Surrogate-model predictions for known or invented materials (not simulated directly)

Task: estimate the ML-HSE06 result for NaTl2Cl3 (space group P1).
Answer: estimated electronic band gap 3.67 eV

Q: What does ML-HSE06 give for Ba$_3$Si$_2$ (space group R$\bar{3}$)?
A: The estimated electronic band gap is 0.00 eV.

Task: estimate the ML-HSE06 result for Fr3Cs2Li2H19Os2Ru (space group P21/m).
Answer: estimated electronic band gap 3.34 eV

Task: estimate the ML-evGW0 result for Mn$_4$P$_6$ON$_{12}$ (space group I$\bar{4}$3m).
Answer: estimated electronic band gap 4.76 eV